Crystal & Space group & Theory & Conduction-band effective mass [m₀] \\
\hline
Sc3CoAlS7 & P63 & ML-r2SCAN & 6.1 \\
C6H12K2O12S2 & P-1 & ML-r²SCAN+rVV10 & 8.3 \\
MgCrF5 & P21/c & ML-r²SCAN+U & 3.3 \\
InBi₂O₄Cl & P2₁/c & ML-r2SCAN & 0.48 \\
K3CsPb2O6 & C2/m & ML-r2SCAN & 0.42 \\
Cs2Zn3Se4 & Ibam & ML-r²SCAN+rVV10 & 0.239 \\
K₃Na₅Ba₄O₈ & P3̄m1 & ML-r2SCAN & 0.51 \\
CaGa₄S₇ & Pmn2₁ & ML-r2SCAN & 0.52 \\
TaNbAs4P4S8Cl10 & P-1 & ML-r²SCAN+rVV10 & 8.9 \\
C₂H₄Na₂N₂O₆S & P2₁/c & ML-r²SCAN+rVV10 & 11.2 \\
K₂AgYF₆ & C2 & ML-r²SCAN+rVV10 & 0.66 \\
Ba3NpTi2O9 & P-3m1 & ML-r2SCAN & 2.06 \\